# Predictions of a model fitted to DFT for possibly hypothetical materials

At the ML-HSE06 + spin-orbit coupling level, AlSb/In<sub>0.8125</sub>Ga<sub>0.1875</sub>As<sub>0.4375</sub>Sb<sub>0.5625</sub>, (001) orientation, at the in-plane lattice constant of InAs<sub>0.75</sub>P<sub>0.25</sub> shows a predicted band gap E<sub>g</sub> of AlSb of 1.33 eV.
According to ML-HSE06 + spin-orbit coupling, InAlP (In content 87.5%)/InGaAs (In content 81.25%), (001) orientation, at the in-plane lattice constant of InAs<sub>0.25</sub>P<sub>0.75</sub> has a predicted band gap E<sub>g</sub> of In<sub>0.875</sub>Al<sub>0.125</sub>P of 1.47 eV.
At the ML-HSE06 + spin-orbit coupling level, In<sub>0.1875</sub>Al<sub>0.8125</sub>As<sub>0.75</sub>P<sub>0.25</sub>/Al<sub>0.6875</sub>Ga<sub>0.3125</sub>As<sub>0.5</sub>P<sub>0.0625</sub>Sb<sub>0.4375</sub>, (001) orientation, at the in-plane lattice constant of In<sub>0.375</sub>Ga<sub>0.625</sub>As shows a predicted band gap E<sub>g</sub> of In<sub>0.1875</sub>Al<sub>0.8125</sub>As<sub>0.75</sub>P<sub>0.25</sub> of 1.79 eV.
At the ML-HSE06 + spin-orbit coupling level, Cd0.3125Mg0.6875Se/Al0.1875Ga0.8125As0.5625Sb0.4375 on InP(001) shows a predicted band gap E<sub>g</sub> of Cd<sub>0.3125</sub>Mg<sub>0.6875</sub>Se of 2.67 eV.
At the ML-HSE06 + spin-orbit coupling level, GaAsP (P content 37.5%)/Al<sub>0.625</sub>Ga<sub>0.375</sub>As<sub>0.625</sub>Sb<sub>0.375</sub>, (001) orientation, at the in-plane lattice constant of In<sub>0.625</sub>Al<sub>0.375</sub>As shows a predicted band gap E<sub>g</sub> of GaAs<sub>0.625</sub>P<sub>0.375</sub> of 0.67 eV.
At the ML-HSE06 + spin-orbit coupling level, ZnSe/InGaAs (In content 31.25%), (110) orientation, at the in-plane lattice constant of InP shows a predicted band gap E<sub>g</sub> of ZnSe of 1.74 eV.
According to ML-HSE06 + spin-orbit coupling, InAsP (P content 81.25%)/InGaAs (In content 50%), (001) orientation, at the in-plane lattice constant of GaAs<sub>0.0625</sub>Sb<sub>0.9375</sub> has a predicted band gap E<sub>g</sub> of InAs<sub>0.1875</sub>P<sub>0.8125</sub> of 0.85 eV.
At the ML-HSE06 + spin-orbit coupling level, InAlAs (In content 50%)/InGaAs (In content 18.75%), (001) orientation, at the in-plane lattice constant of In<sub>0.25</sub>Al<sub>0.75</sub>As shows a predicted band gap E<sub>g</sub> of In<sub>0.5</sub>Al<sub>0.5</sub>As of 1.50 eV.